A fitted model's guesses (not simulated directly).

When In2Ta6VCl18 (space group I41/amd) is calculated with ML-r²SCAN+U, the effective hole mass is 5.6 m₀.
We ran ML-r²SCAN+U+rVV10 on K6VBr8 (space group Fm-3m, cubic) and found that its effective hole mass is 32.1 m₀.
When C6H10I6N4Sn (space group P21/c, monoclinic) is calculated with ML-r²SCAN+rVV10, the effective hole mass is 2.17 m₀.
We ran ML-r²SCAN+U on BeNi7Al16O32 (space group Cm, monoclinic) and found that its effective hole mass is 10.0 m₀.
When Mn16H30Al2N2O2 (space group P-1) is calculated with ML-r²SCAN+rVV10, the effective hole mass is 7.2 m₀.
We ran an ML model of a calculation of effective masses (r²SCAN on HSE06's structure, without spin-orbit coupling) on LiHfPtAl (space group F-43m, cubic) and found that its avg. m_h* is 0.74 m₀.
We ran ML-r²SCAN+rVV10 on C3H8NaO6P (space group P21/c, monoclinic) and found that its effective hole mass is 12.4 m₀.
When CsYMnSe3 (space group Cmcm, orthorhombic) is calculated with ML-r²SCAN+rVV10, the effective hole mass is 3.07 m₀.
When Li3Sc2US6 (space group C2/m, monoclinic) is calculated with ML-r2SCAN meta-GGA, the effective hole mass is 10.6 m₀.
When AgNiF3 (space group R-3, rhombohedral) is calculated with ML-r²SCAN+U, the effective hole mass is 7.0 m₀.
We ran ML-r2SCAN meta-GGA on Li2Se2O7 (space group Pnma, orthorhombic) and found that its effective hole mass is 6.3 m₀.
When ZnWS4 (space group I222) is calculated with ML-r²SCAN+rVV10, the effective hole mass is 1.36 m₀.